Surrogate-model predictions for real and hypothetical materials:

Calculations on the Cd impurity in Cu at T = 500 K with ML-r²SCAN yield a Gibbs free energy of grain boundary segregation of -0.51 eV.